amorphous Si83Ti17 oxynitride with 18% N by an ML model of a learned potential → mass per unit volume 2.54 g/cm^3
Ge28Sb18Se25S29 glass by an ML model of a learned potential → mass per unit volume 4.22 g/cm^3
amorphous Ta38Si37Ti14Y11 oxynitride with 31% N by an ML model of a learned potential → mass per unit volume 5.30 g/cm^3
60.1SiO2-23.1Y2O3-16.8Al2O3 glass (mol%) by an ML model of a learned potential → mass per unit volume 3.44 g/cm^3